Estimates, from a fitted model

Columns: ML-estimated average volume per atom [Å³ per atom]; ML-estimated heat of formation [eV per atom]
Cd3Cu2As10: 22 -0.08
Na<sub>3</sub>Tb<sub>3</sub>Zn<sub>2</sub>S<sub>8</sub>: 22 -1.81
Cu<sub>2</sub>GaAlS<sub>4</sub>: 18.6 -0.88
CsH3BrFe (P21/m): 19.5 -0.58
Cu1.8S0.9Te0.1: 15.8 -0.25
LiTeO2 (P2/c): 13.4 -1.54
Na<sub>4</sub>Eu<sub>6</sub>TeI<sub>2</sub>O<sub>15</sub>: 15.4 -2.60
MnCoH<sub>4</sub>Ir: 8.2 -0.08
Mn2SbC6Cl7O6: 21 -0.93
GeSc<sub>2</sub>: 20 -0.88
CsSe3I: 36 -0.59
HoAgW<sub>2</sub>O<sub>8</sub>: 12.8 -2.39
Sm<sub>2</sub>Al<sub>9</sub>Ru<sub>5</sub>: 16.2 -0.65
SrHf<sub>0.62</sub>Ti<sub>0.38</sub>O<sub>3</sub>: 13.0 -3.60
Sr<sub>2</sub>NdGaO<sub>5</sub>: 14.5 -3.11
ZrSn<sub>2</sub>PN<sub>2</sub>: 17.6 -0.65
BaLaBr<sub>4</sub>: 33 -2.36
V<sub>3</sub>Cu<sub>2</sub>S<sub>4</sub>: 15.2 -0.84
Nb<sub>0.42</sub>Sb<sub>0.58</sub>S<sub>2</sub>: 23 -0.62
K<sub>2</sub>HgSe<sub>2</sub>: 32 -0.97
MgRu<sub>2</sub>: 15.3 -0.01
Sr<sub>3</sub>FeCoO<sub>6</sub>: 13.4 -2.46
K3SH5: 18.5 -0.52
Cd<sub>0.96</sub>Ag<sub>0.04</sub>F<sub>2</sub>: 13.2 -2.38
Ti0.885Cr0.1064S0.0056O0.0018: 16.8 -0.03
AlInO3: 10.7 -2.68
Tb<sub>3</sub>Si<sub>6</sub>N<sub>11</sub>: 11.9 -1.51
Ca4GdBi3O10: 15.9 -2.51
HgCsAs<sub>3</sub>S<sub>9</sub>: 26 -0.31
Ca<sub>5</sub>Sb<sub>3</sub>O<sub>12</sub>: 12.7 -2.64
Sr<sub>5</sub>F<sub>2</sub> (C2/c): 35 -1.71
Sr7PbN6: 21 -0.71